Estimated by a model fitted to DFT

estimated r2SCAN+rVV10 gives a Nb (110) (Im-3m)/TiIr3 (110) (Pm-3m) junction an ideal work of separation (W_sep) of 6.1 J m⁻².

estimated r2SCAN+rVV10 predicts that a LaZn (100) (Pm-3m)/MoS2 (0001) (P63/mmc) junction (remark: this method failed a lab check: work of separation) has an ideal work of separation (W_sep) of 1.4 J m⁻².

estimated r2SCAN+rVV10 predicts that R-3m SrSn2As2(0001) on Fm-3m Cs2ZrCl6(110) (remark: this method failed a lab check: work of separation) has an ideal work of separation (W_sep) of 0.2 J m⁻².

estimated r2SCAN+rVV10 gives I4/m Hf5Te4(110) on Pnma Ni2Si(001) an ideal work of separation (W_sep) of 2.1 J m⁻².

estimated r2SCAN+rVV10 gives a Pm (0001) (P63/mmc)/Ag3PS4 (010) (Pmn21) junction (remark: this method failed a lab check: work of separation) an ideal work of separation (W_sep) of 2.7 J m⁻².

estimated r2SCAN+rVV10 predicts that an AgI (100) (F-43m)/RbIO3 (11-20) (R3m) junction has an ideal work of separation (W_sep) of 0.3 J m⁻².

estimated r2SCAN+rVV10 gives Pnma LaYO3(001) on I4/m Ba2CaWO6(112) an ideal work of separation (W_sep) of 2 J m⁻².

estimated r2SCAN+rVV10 predicts that a La (0001) (P63/mmc)/NbN (10-12) (P-6m2) junction has an ideal work of separation (W_sep) of 3.3 J m⁻².

estimated r2SCAN+rVV10 gives a 6H SiC (0001)A/HfO2 (101) (P42/nmc) junction an ideal work of separation (W_sep) of 2.3 J m⁻².

estimated r2SCAN+rVV10 predicts that a BeF2 (10-11) (P3121)/ZnS (110) (F-43m) junction has an ideal work of separation (W_sep) of 0.4 J m⁻².

estimated r2SCAN+rVV10 gives a ZrW2 (110) (Fd-3m)/CdTe (110) (F-43m) junction (remark: this method failed a lab check: work of separation) an ideal work of separation (W_sep) of 2.2 J m⁻².

estimated r2SCAN+rVV10 gives a NiGe (011) (Pnma)/MoO2 (100) (P42/mnm) junction an ideal work of separation (W_sep) of 1 J m⁻².